Estimates for ideal, clean interfaces

ML-estimated r2SCAN+rVV10 run on face-centered cubic Ag(111) deposited on hexagonal Ni3N(0001) finished: work of separation per unit area = 2.97 J m-2
ML-estimated r2SCAN+rVV10 run on trigonal Ti2O(10-10) deposited on tetragonal Hf2Si(211) finished: work of separation per unit area = 4.25 J m-2
ML-estimated r2SCAN+rVV10 run on P42/mnm SnO2(100) on Fm-3m Li3Sb(110) finished: work of separation per unit area = 1.93 J m-2
ML-estimated r2SCAN+rVV10 run on Pb(001) on top of La-terminated X1 oxyorthosilicate-type La2SiO5(010) (remark: this method failed a lab check: a work of adhesion's change between two substrates) finished: interface separation energy = 0.53 J m-2
ML-estimated r2SCAN+rVV10 run on cubic BaMoO3(110) deposited on cubic FeRh(110) finished: work of separation per unit area = 1.96 J m-2
ML-estimated r2SCAN+rVV10 run on hexagonal Dy(0001) deposited on 4H SiC(10-10) (remark: this method failed a lab check: work of separation) finished: work of separation per unit area = 3.85 J m-2
ML-estimated r2SCAN+rVV10 run on trigonal Ti2O(10-10) deposited on M'-GdTaO4(001) (remark: this method failed a lab check: work of separation) finished: work of separation per unit area = 2.7 J m-2
ML-estimated r2SCAN+rVV10 run on P213 CoSi(100) on P3121 Te(10-10) (remark: this method failed a lab check: work of separation) finished: work of separation per unit area = 1.32 J m-2
ML-estimated r2SCAN+rVV10 run on hexagonal Be(0001) deposited on hexagonal TiB2(0001) finished: work of separation per unit area = 4.62 J m-2
ML-estimated r2SCAN+rVV10 run on D03 Fe3Al(100) deposited on hexagonal PdTe(10-10) finished: work of separation per unit area = 2.59 J m-2
ML-estimated r2SCAN+rVV10 run on Fd-3m PrMg2(110) on I-42d ZnSnSb2(110) (remark: this method failed a lab check: work of separation) finished: work of separation per unit area = 1.97 J m-2
ML-estimated r2SCAN+rVV10 run on fcc Pt(110) deposited on cubic V3Sb(110) finished: work of separation per unit area = 6.97 J m-2
ML-estimated r2SCAN+rVV10 run on hexagonal Zn(0001) deposited on β-TeO3(01-12) (remark: this method failed a lab check: work of separation) finished: work of separation per unit area = 2.94 J m-2
ML-estimated r2SCAN+rVV10 run on Li(110) on top of Ga-terminated 211 MAX-type Ti2GaC(0001) (remark: this method has passed no lab check, and failed one on pairs that react) finished: interface separation energy = 2.04 J m-2
ML-estimated r2SCAN+rVV10 run on cubic Ge(110) deposited on orthorhombic AlInN2(100) [wurtzite (11-20)] finished: work of separation per unit area = 2.06 J m-2
ML-estimated r2SCAN+rVV10 run on tetragonal NbAs(103) deposited on trigonal SiTe2(10-10) finished: work of separation per unit area = 0.92 J m-2